ScZn3P3 (P63/mmc), (10-12) surface
functional: ML-r2SCAN
ionization potential (IP): 4.62 eV

Cr$_3$AsS$_2$(312) slab (Cmcm)
functional: ML-r²SCAN+rVV10
work function Φ: 4.65 eV